Approximate values: calculated results with some random noise added.

This section concerns Al on the Si site neighboring a N vacancy defect in beta-trisilicon tetranitride (P63/m), whose pairing energy (positive means attraction) for neutral pair from neutral constituents in approximate HSE06 hybrid DFT is about 3.94 eV.
Approximate HSE06 hybrid DFT puts the pairing energy (positive means attraction) for neutral pair from neutral constituents for Te on the Sb site neighboring a Ga vacancy defect in gallium(III) antimonide-I at 1.1 eV.
Turning to Ca on the Ga site neighboring the Be interstitial in wurtzite gallium mononitride, the approximate HSE06 hybrid DFT pairing energy (positive means attraction) for neutral pair from neutral constituents amounts to about 4.0 eV.
The short answer is that the approximate HSE06 hybrid DFT pairing energy (positive means attraction) for neutral pair from neutral constituents for S on Si's site next to Te on Si's site in diamond cubic Si (Fd-3m) is 1.76 eV.
The approximate HSE06 hybrid DFT result for the pairing energy (positive means attraction) for neutral pair from neutral constituents of Hf on the Al site neighboring Mg on the Al site in alpha-aluminum(III) oxide is about 6.8 eV.
For a system consisting of a Si vacancy defect neighboring the H interstitial in α-quartz silicon(IV) oxide (P3221), the approximate HSE06 hybrid DFT pairing energy (positive means attraction) for neutral pair from neutral constituents is 5.32 eV.
The pairing energy (positive means attraction) for neutral pair from neutral constituents for substitutional P neighboring a single vacancy in diamond-cubic germanium (Fd-3m), according to approximate HSE06 hybrid DFT, is about 1.55 eV.
Property: pairing energy (positive means attraction) for neutral pair from neutral constituents; system: substitutional In neighboring substitutional P in diamond-cubic germanium (Fd-3m); approximate HSE06 hybrid DFT value: about 1.62 eV.
Within approximate HSE06 hybrid DFT, the pairing energy (positive means attraction) for neutral pair from neutral constituents for Se on the P site neighboring the H interstitial in zinc-blende indium monophosphide (F-43m) comes to about 0.5 eV.
Entry for Cu on the Zn site neighboring a Zn vacancy defect in wurtzite zinc monoxide: approximate HSE06 hybrid DFT pairing energy (positive means attraction) for neutral pair from neutral constituents = about 0.3 eV.
For B on the Si site neighboring a C-on-Si antisite defect in 3C-carborundum, the pairing energy (positive means attraction) for neutral pair from neutral constituents expected from approximate HSE06 hybrid DFT is about 0.43 eV.
[approximate HSE06 hybrid DFT] The pairing energy (positive means attraction) for neutral pair from neutral constituents for substitutional In neighboring the Cu interstitial in diamond cubic elemental silicon is 1.53 eV.
Our approximate HSE06 hybrid DFT estimate of the pairing energy (positive means attraction) for neutral pair from neutral constituents for B on Si's site next to Zr on Si's site in α-quartz SiO2 (P3221) is -0.30 eV.
In this work, the pairing energy (positive means attraction) for neutral pair from neutral constituents for Mg on the Si site neighboring Zr on the Si site in alpha-quartz silicon(IV) oxide (P3221) (remark: Mg_Si–Zr_Si(0) has rearranged away from the named sites; the host may rearrange around Mg_Si–Zr_Si(0); the host may rearrange around Mg_Si(0)) at the approximate HSE06 hybrid DFT level is 1.7 eV.
Entry for Ag on Zn's site next to interstitial H in wurtzite ZnO (P63mc): approximate HSE06 hybrid DFT pairing energy (positive means attraction) for neutral pair from neutral constituents = 2.41 eV.
